| Formula | Symmetry | Theory | Adsorption energy of COOH by HSE06+D4 [eV] |
|---|---|---|---|
| CoAu4(121) surface | I4/m | an ML model of the study of adsorption in HSE06+D4 (starting from r2SCAN's structures) | -0.81 |